Calculated results with some random noise added

C-type Sc2O3, H atom at an interstitial site beside a H atom at an interstitial site by approximate HSE06 → binding energy (positive if they attract) (between neutral defects) 4.06 eV
hafnon, HfSiO4, P in place of one Si atom next to a vacancy on the Hf site by approximate HSE06 (remark: the host may rearrange around P_Si–v_Hf(+1); P_Si–v_Hf can rearrange into a lower defect) → location of ε(+1/-1) above the valence band edge 1.71 eV
HfZrO4 (Pc), 1NN complex of substitutional W on the Hf site with the C-on-O substitution, an ordered alloy by approximate HSE06 → ε(0/-1) above the valence band maximum 3.98 eV
baddeleyite-type HfO2, Nb in place of one Hf atom by approximate HSE06 → +1/0 charge-state transition energy above the VBM 3.56 eV
germanium, Ge vacancy by approximate HSE06 → 0/-1 ionization level above the VBM -0.08 eV
zinc-blende SiGe, Ge vacancy adjacent to an empty Ge lattice site, an ordered alloy by approximate HSE06 (remark: v_Ge–v_Ge(0) can rearrange into a lower defect; v_Ge(0) can rearrange into a lower defect) → binding energy (positive if they attract) (Fermi level at the valence band's top) 2.02 eV
α-quartz SiO2, one B atom in place of a host Si atom as a nearest neighbour of the As_Si substitutional defect by approximate HSE06 → binding energy of the +1 complex 0.15 eV
α-Al2O3, nearest-neighbour configuration of the F-on-O substitution and the Hf_Al substitutional defect by approximate HSE06 (remark: some electrons of F_O–Hf_Al(-4) may be the host's own; some electrons of Hf_Al(-2) may be the host's own) → binding energy with the Fermi level at the conduction band's bottom 2.75 eV
bixbyite In2O3 (Ia-3), nearest-neighbor pair of a Mg atom occupying an In site and a Mg_In substitution by approximate HSE06 → binding energy of the neutral pair 0.83 eV
litharge-type SnO, Y occupying one Sn site and F at a site normally held by O side by side by approximate HSE06 (remark: F_O–Y_Sn(0) has rearranged away from the named sites) → binding energy for E_F pinned at the conduction band's bottom 0.88 eV
beta-Ga2O3 (C2/m), single Sn atom replacing Ga adjacent to a single Mg atom replacing Ga by approximate HSE06 → association energy for Mg_Ga(0) + Sn_Ga(+1) → Mg_Ga–Sn_Ga(+1) -0.1 eV
diamond, H at an interstitial site next to the H_i defect by approximate HSE06 → binding energy (Fermi level at the valence band's top) -0.17 eV
sinoite (Si2N2O), Al_Si-V_O complex by approximate HSE06 → binding energy at E_F = the valence band's top 1.08 eV
La2O3 (P-3m1), As interstitial, q = -1, hexagonal by approximate r2SCAN (remark: The lowest form's or the saddle's largest moves, in the smaller cell and then in HSE06, add up to over 0.8 Å, so HSE06's value is less sure) → migration barrier (within the (0 0 1) plane) 0.35 eV
rock-salt MgO, N_O-Na_Mg pair by approximate HSE06 (remark: N_O–Na_Mg(+4) may not be converged; N_O(+4) may not be converged) → binding energy (positive if they attract) (N_O(+4) + Na_Mg(0) → N_O–Na_Mg(+4)) 2.14 eV
4H-SiC (P63mc), O substituting for C next to Ti substituting for Si by approximate HSE06 → reaction energy gain for O_C(+2) + Ti_Si(0) → O_C–Ti_Si(+2) 0.67 eV